Surrogate-model predictions

When P6/mmm NbAu₂(101̄1) deposited on P6₃/mmc Nb₄AlC₃(0001) is calculated with ML-estimated r²SCAN+rVV10, the separation work is 4.37 J m⁻².
When R3̄m Pt₃Te₄(0001) deposited on Fm3̄m Cs₂TeCl₆(110) is calculated with ML-estimated r²SCAN+rVV10 (remark: this method failed a lab check: work of separation), the separation work is 0.18 J m⁻².
We ran ML-estimated r²SCAN+rVV10 on P6₃/mmc K₃Sb(0001) deposited on Cmcm KCuO₂(110) and found that its separation work is 0.59 J m⁻².
We ran ML-estimated r²SCAN+rVV10 on Au(111) in contact with N-terminated Ta₂N(112̄1) (ε-Fe2N type) (remark: this method has passed no lab check, and failed one on pairs that react) and found that its ideal work of separation (W_sep) is 1.52 J m⁻².
When Pm3̄m HfIr₃(110) deposited on Fm3̄m Au(100) is calculated with ML-estimated r²SCAN+rVV10, the separation work is 3.73 J m⁻².
When Pnma Ir₃Si₄(100) deposited on R3̄m Y₂C(0001) is calculated with ML-estimated r²SCAN+rVV10, the separation work is 3.12 J m⁻².
When Fm3̄m TiC(100) deposited on P4/mcc NbTe₄(100) is calculated with ML-estimated r²SCAN+rVV10, the separation work is 0.54 J m⁻².
We ran ML-estimated r²SCAN+rVV10 on P2₁/c NdSe₂(102̄) deposited on P6̄2m SrAs(101̄0) and found that its separation work is 1.22 J m⁻².
When TiAl(101) in contact with Si-terminated Mo₅Si₃(110) (W5Si3 type) is calculated with ML-estimated r²SCAN+rVV10 (remark: this method has passed no lab check, and failed one on pairs that react), the ideal work of separation (W_sep) is 3.41 J m⁻².
When Fm3̄m HoS(100) deposited on I4/mmm Ca₄P₂O(001) is calculated with ML-estimated r²SCAN+rVV10 (remark: this method failed a lab check: work of separation), the separation work is 0.86 J m⁻².
When Fm-3m ZrO2(110) on Cmcm CaPtO3(110) is calculated with ML-estimated r²SCAN+rVV10, the separation work is 2.65 J m⁻².
We ran ML-estimated r²SCAN+rVV10 on P6/mmm SrPd₅(101̄0) deposited on Fm3̄m TiC(100) and found that its separation work is 2.46 J m⁻².
We ran ML-estimated r²SCAN+rVV10 on P4/mbm YB₄(100) deposited on R3̄m BaSiF₆(101̄0) (remark: this method failed a lab check: work of separation) and found that its separation work is 0.63 J m⁻².
We ran ML-estimated r²SCAN+rVV10 on Cu(001) in contact with Si-terminated RuSi(111) (caesium chloride type) (remark: this method has passed no lab check, and failed one on pairs that react) and found that its ideal work of separation (W_sep) is 3.25 J m⁻².
We ran ML-estimated r²SCAN+rVV10 on P-3m1 La2O3(0001) on R-3m NaYS2(10-11) and found that its separation work is 0.92 J m⁻².
We ran ML-estimated r²SCAN+rVV10 on R3̄m HgIn(101̄4) deposited on Fm3̄m CrN(100) (remark: this method failed a lab check: work of separation) and found that its separation work is 0.94 J m⁻².
We ran ML-estimated r²SCAN+rVV10 on P3̄m1 HfS₂(0001) deposited on P6₃mc GaN(101̄0) and found that its separation work is 0.45 J m⁻².
We ran ML-estimated r²SCAN+rVV10 on Fm3̄m TaN(100) deposited on Pm3̄m YPd₃(100) and found that its separation work is 2.91 J m⁻².
When Pm3̄m ScPt(111) deposited on R3̄m Ti₅Al₂C₃(0001) is calculated with ML-estimated r²SCAN+rVV10, the separation work is 3.63 J m⁻².
When Cmcm SrSn(010) deposited on P6₂22 NbGe₂(101̄0) is calculated with ML-estimated r²SCAN+rVV10, the separation work is 1.64 J m⁻².
We ran ML-estimated r²SCAN+rVV10 on R3̄m B₁₃C₂(011̄5) deposited on P3̄m1 Ba₃MgNb₂O₉(011̄1) (remark: this method failed a lab check: work of separation) and found that its separation work is 2.77 J m⁻².
When Os(0001) in contact with ZrO₂(001) (baddeleyite structure) is calculated with ML-estimated r²SCAN+rVV10 (remark: this method failed a lab check: a work of adhesion's change between two substrates), the ideal work of separation (W_sep) is 1.66 J m⁻².
We ran ML-estimated r²SCAN+rVV10 on P63/mmc AuSn(0001) on Pm-3m ScPt3(111) and found that its separation work is 2.61 J m⁻².
We ran ML-estimated r²SCAN+rVV10 on I4₁/amd BaCu₂O₂(001) deposited on Cmc2₁ Cs₂S₃(010) and found that its separation work is 0.76 J m⁻².